Properties predicted by machine learning for known or invented materials (not first-principles results)

Pt4Sb in I4/m, no. 87; ML-DFT-r2SCAN; plasma energy 4.51 eV
MgSb3O7 in Pnma, no. 62; ML-DFT-r2SCAN; plasma energy 1.38 eV
Mg12Mn13Ga9Co2Au2 in Pm, no. 6; ML-DFT-r2SCAN; plasma energy 2.29 eV
Ba3PtAu in Cmmm; ML-DFT-r2SCAN; plasma energy 2.37 eV
La5Rh3Al2 in I213; ML-DFT-r2SCAN; plasma energy 1.82 eV
Mn13Ga9 in C2/m, no. 12; ML-DFT-r2SCAN; plasma energy 2.01 eV
Al6Zn7Rh7 in P-1; ML-DFT-r2SCAN; plasma energy 3.92 eV
SnSbSe4 in P4/m, no. 83; ML-r2SCAN+rVV10; plasma energy 2.49 eV
Sr4BeZn10Ag8Pd in I41/a, no. 88; ML-DFT-r2SCAN; plasma energy 4.16 eV
AlGaAg6P4 in R-3m; ML-r2SCAN+rVV10; plasma energy 1.95 eV
La3Zn9Cu5Pd6 in I4/mmm, no. 139; ML-DFT-r2SCAN; plasma energy 3.96 eV
Mg3ZrScNi2 in P1; ML-DFT-r2SCAN; plasma energy 2.75 eV
BaV4S8 in C2/c, no. 15; ML-DFT-r2SCAN; plasma energy 0.77 eV
Nb4AuInC2 in P-6m2; ML-DFT-r2SCAN; plasma energy 3.54 eV
ScZr2Sn2 in P4/mbm; ML-DFT-r2SCAN; plasma energy 2.25 eV
Ti3IrGa2 in C2/c, no. 15; ML-r2SCAN, from the Fermi surface; mean intraband plasma frequency 2.08 eV